Estimates from a network trained on simulations for known or invented materials (not calculations):

formula	symmetry	functional	E_coh (SOC) [eV per atom]
europium tin hydride (Eu₅Sn₃H)	I4/mcm, #140	ML-r2SCAN	3.28
Ca3Mg2Ge3Pd6Pt2	P4/mmm	ML-r2SCAN	4.25
La3RuGa3Ge2	P-62m	ML-r2SCAN	4.47
YCu₂Zr₅ intermetallic	Immm, #71	ML-r2SCAN	5.02
sodium calcium bismuth sulfide (NaCaBiS₃)	P2₁/m, #11	ML-r2SCAN+rVV10	3.70
nickel tin antimonide (NiSnSb)	F4̄3m, #216	ML-r2SCAN	3.43
Pd₄IrPt₃ intermetallic	P4/mmm, #123	ML-r2SCAN	4.77
Rb₂Tl₂WAu₂Br₆F₆	Fm3̄m, #225	ML-r2SCAN+rVV10	3.39
TaCo₂Rh intermetallic	P4/mmm, #123	ML-r2SCAN	5.74
ytterbium titanium silicide (YbTi₂Si₂)	C2/m, #12	ML-r2SCAN	4.79
Hf₆CoSn₂ intermetallic	P6̄2m, #189	ML-r2SCAN	5.63
UNi₄Zn intermetallic	P4/nmm, #129	ML-r2SCAN	4.37
Li₂VAg₄P₇S₂₁	C2/m, #12	ML-r2SCAN+rVV10	3.57
ZnS₃Sb₄	R3m, #160	ML-r2SCAN+rVV10	2.91
AcYTeSe	P4/nmm, #129	ML-r2SCAN+rVV10	5.08
strontium beryllium hafnium sulfide (Sr₂BeHfS₅)	Cmc2₁, #36	ML-r2SCAN	5.07
BaSrHfMn₉Ga₇	P3m1, #156	ML-r2SCAN	3.35
Na₂ScTeO₆	C2/c, #15	ML-r2SCAN	4.43
hafnium zirconium bismuth arsenide (Hf₇Zr₆Bi₃As₅)	I4, #79	ML-r2SCAN	5.36
PbZnTeBr₆	P312, #149	ML-r2SCAN+rVV10	2.22
HfTiSbBi	P3̄m1, #164	ML-r2SCAN	4.17
LiMnCSc4	P4122	ML-r2SCAN+rVV10	4.50
Ti₄Sn₂BGe	P3̄m1, #164	ML-r2SCAN	4.89
LiKZnTe2	C2/m	ML-r2SCAN+rVV10	2.67
Pt3Cu2Y	Cmmm	ML-r2SCAN	5.27
ordered GeSe₀.₅Te₀.₅	R3̄m, #166	ML-r2SCAN+rVV10	3.27
Sc₁₁Ti₆Ir₆Rh₃ intermetallic	Pm, #6	ML-r2SCAN	5.68
TaCr2Te6	C2/m	ML-r2SCAN+rVV10	3.57
iridium platinum tungsten bromide (IrPt₃WBr₅)	Cmmm, #65	ML-r2SCAN	3.96
CrO2	P21/c	ML-r2SCAN	5.18
La₂MgCoAl intermetallic	P4/mmm, #123	ML-r2SCAN	3.68
cesium thallium indium chloride (CsTl₂InCl₆)	I222, #23	ML-r2SCAN	2.85